Note that the room-temperature ML-estimated atomic volume of Be2CuF8Li20N2O6 is 9.0 Å³ per atom.